# Surrogate-model predictions for known or invented materials

the barium iodide (101) (Pnma)/SrIn2P2 (0001) (P63/mmc) heterointerface was studied in ML-r2SCAN+rVV10 with HSE06 band edges, where its valence band discontinuity ΔE_v (positive if higher in BaI2) equals -2.22 eV.
Within ML-r2SCAN+rVV10 with HSE06 band edges, N on S's site in BaS2 in C2/c (remark: further charges may be stable) is found to have a transition level ε(0/-) measured from the VBM of 1.94 eV.
Ta4GaSi in P4/nbm was studied in ML-r²SCAN, where its modulus of rigidity equals 130 GPa.
Within ML-r2SCAN with HSE06's shift, a-NbSbTe (atomic ratio Nb:Sb:Te = 26:27:47) (remark: a learned potential made the glass; this method failed a lab check) is found to have an estimated E_g (Tauc) of 1.15 eV.
Yb on GaN(10-10) was studied in ML-r²SCAN, where its interface energy E_int equals -0.45 J m-2.
Within ML-r²SCAN, HfAu6Ga in F-43m is found to have a plasma frequency ω_p of 4.06 eV.
Within ML-r²SCAN, La3Pr3B2N4O6 in P1 is found to have an effective mass of a hole (m*_h) of 2.14 m_0.
the AlGaP (Al content 81.25%)–InGaP (In content 93.75%) heterointerface on GaAs(001) was studied in ML-HSE06 + SOC (remark: this method failed a lab check), where its valence band discontinuity ΔE_v (positive if higher in Al0.8125Ga0.1875P) equals -0.44 eV.
Within ML-r2SCAN+rVV10 with HSE06 band edges, the germanium dioxide (10-11) (P3121)/zinc selenide (100) (Fm-3m) heterointerface is found to have a valence band discontinuity ΔE_v (positive if higher in GeO2) of -3.12 eV.
Within ML-r²SCAN, crystalline Hf3TaC4 on amorphous ZrO2 with 4.5 O/nm² between them (remark: a learned potential made the glass; this method failed a lab check) is found to have an effective metal work function of 3.50 eV.
The (0 0 1) surface plane of hafnium pentatelluride (HfTe5) in Cmcm was studied in ML-r2SCAN+D4, where its vacuum work function equals 4.67 eV.
the SiGe (Ge content 25%)–Al0.875Ga0.125P0.6875Sb0.3125 heterointerface on Si0.0625Ge0.9375(001) was studied in ML-HSE06 + SOC (remark: this method failed a lab check), where its valence band discontinuity ΔE_v (positive if higher in Si0.75Ge0.25) equals 0.21 eV.
Pnna BiNbO4(010) on Fm-3m TiN(100) was studied in ML-r2SCAN+rVV10 (remark: this method failed a lab check), where its work of interfacial separation equals 0.93 J m-2.
Within ML-r²SCAN, Y8ScAl3Ga6Cu12 in Pm is found to have a plasma frequency ω_p of 2.94 eV.
LaHfAlIr2 in I-4m2 was studied in ML-r²SCAN, where its modulus of rigidity equals 23.4 GPa.
Within ML-HSE06 + SOC, the HgMgS (Hg content 18.75%)–In0.125Al0.625Ga0.25As0.125P0.875 heterointerface on GaAs0.75P0.25(110) (remark: this method failed a lab check) is found to have a valence band discontinuity ΔE_v (positive if higher in Hg0.1875Mg0.8125S) of -1.32 eV.